Rough figures, taken from calculations and perturbed at random

α-Ge, S–C defect pair (S_Ge–C_Ge) | approximate HSE06 | binding energy (positive if they attract) (Fermi level at the conduction band's bottom): 0.95 eV
ZrHfO4 (Pc, No. 7), Ta–C defect pair (Ta_Hf–C_O), compositionally ordered alloy | approximate HSE06 | binding energy (positive if they attract) (C_O(+2) + Ta_Hf(+1) → C_O–Ta_Hf(+3)): 0.41 eV
wurtzite GaN (P63mc, No. 186), diffusion of interstitial S, charge state 0 | approximate HSE06 | migration barrier (within the (0 0 1) plane): 1.82 eV
diamond cubic Si (Fd-3m), In on Si's site next to interstitial Li | approximate HSE06 | binding energy (positive if they attract) (between neutral defects): 1.32 eV
baddeleyite-type HfO2, Zr–Ta defect pair (Zr_Hf–Ta_Hf) | approximate HSE06 | transition level above valence band (0/-1): 5 eV
fluorite-type NiSi2 (Fm-3m, No. 225), diffusion of Si-site As via Si vacancies | approximate r2SCAN | migration barrier (in all three dimensions): 1.63 eV
alpha-quartz SiO2 (P3221), B on Si's site next to F on O's site | approximate HSE06 | binding energy (positive if they attract) (Fermi level at mid-gap): 3.26 eV
B4 ZnO, vacancy–Si defect pair (V_O–Si_Zn) | approximate HSE06 (remark: Si_Zn–v_O(+4) may not be converged) | transition level above valence band (+4/+2): 0.95 eV